Surrogate-model predictions

| Compound | Space group | System | Functional | Remark | Result |
|---|---|---|---|---|---|
| cubic boron monoarsenide | F-43m | B monovacancy complexed with a Cu interstitial | ML-predicted hybrid DFT (HSE06) | - | binding energy of the complex (n-type limit, EF = Ec, positive means attraction) 2.86 eV |
| beta-trisilicon tetranitride | - | substitutional Ge impurity at the Si site complexed with a substitutional Sn impurity at the Si site | estimated hybrid DFT (HSE06) | shallow levels aren't counted | (0/-2) defect level above the top of the valence band 4.2 eV |
| 4H-carborundum | - | substitutional Ga impurity at the Si site complexed with a Cr interstitial | ML-hybrid DFT (HSE06) | - | binding energy of the complex (Ga(Si)⁻¹ + Crᵢ⁰ ⇌ (Ga(Si)–Crᵢ)⁻¹, positive means attraction) 0.21 eV |
| cubic diindium trioxide | - | substitutional Si impurity at the O site complexed with a F interstitial | ML-predicted hybrid DFT (HSE06) | shallow levels aren't counted | (+3/+1) defect level above the top of the valence band 2.06 eV |